Estimated by a model fitted to DFT

formula	symmetry	case	functional	result
diamond cubic Si	-	complex of Se at a site normally held by Si and Sb on the Si sublattice at nearest-neighbour separation	ML-predicted HSE06	binding energy of the complex formed via Sb_Si(+1) + Se_Si(0) + e⁻ → Sb_Si–Se_Si(0) 0.78 eV
rutile SnO2	P42/mnm	Ca_Sn-Se_O complex	ML-estimated HSE06	defect-pair binding energy for Ca_Sn(0) + Se_O(+4) → Ca_Sn–Se_O(+4) 4.32 eV
bixbyite In2O3	Ia-3	Ge-on-In substitution and one Na atom in an interstitial position on neighbouring sites	ML-predicted HSE06	complex binding energy, Ge_In(+1) + Na_i(+1) → Ge_In–Na_i(+2) -0.17 eV
wurtzite AlN	P63mc	Ag on Al's site next to S on N's site	ML-estimated HSE06	defect-pair binding energy for Ag_Al(0) + S_N(+1) → Ag_Al–S_N(+1) 0.71 eV
2H-MoS2	P63/mmc	first-neighbour pair formed by the O interstitial and Fe occupying one Mo site	estimated HSE06	binding energy (attraction positive) for Fe_Mo(0) + O_i(0) → Fe_Mo–O_i(0) 0.05 eV
2H-WSe2	-	Sb_W-Zr_W complex	ML-estimated HSE06	binding energy (positive if they attract) (Sb_W(-1) + Zr_W(-2) → Sb_W–Zr_W(-3)) -0.81 eV
β-Ga2O3	-	Ti replacing a Ga atom paired with an extra, interstitial C atom	surrogate HSE06	energy released by the reaction Ti_Ga(+1) + C_i(+1) → Ti_Ga–C_i(+2) -0.49 eV
sinoite (Si2N2O)	-	nearest-neighbor pair of a Sc_Si substitution and a N_O substitution	estimated HSE06	complex binding energy for total charge +3 2.39 eV
SiGe, ordered as zinc blende (the real alloy is random)	-	strontium at a germanium site beside arsenic on the silicon site	ML-HSE06	binding energy (positive if they attract) (between neutral defects) 1.52 eV
wurtzite GaN	P63mc	Ba substituting for Ga paired with a Ge atom occupying a Ga site	surrogate HSE06	charge-conserving binding energy for Ba_Ga(0) + Ge_Ga(+1) → Ba_Ga–Ge_Ga(+1) 0.32 eV
baddeleyite (ZrO2)	-	complex of Be at a Zr site and a N_i interstitial	ML-predicted HSE06	complex binding energy for total charge -3 0.35 eV
zinc-blende GaAs	F-43m	Y on the Ga site paired with the As vacancy	ML-HSE06	Fermi-level-dependent binding energy at the valence band's top 0.65 eV
bixbyite Y2O3	-	Ti on Y's site next to interstitial H	surrogate HSE06	complex binding energy, Ti_Y(+1) + H_i(-1) → Ti_Y–H_i(0) 0.76 eV
alpha-SnO	-	Ta on Sn's site next to interstitial Cl	ML-HSE06	binding energy (positive if they attract) (Fermi level at the valence band's top) 0.17 eV
β-Si3N4	P63/m	Se on the N sublattice directly beside Y substituting for Si	estimated HSE06	pair binding energy (Se_N(+1) + Y_Si(-1) → Se_N–Y_Si(0)) 0.79 eV
α-quartz SiO2	-	As on O's site next to interstitial O	estimated HSE06	binding energy (Fermi level at the conduction band's bottom) -0.72 eV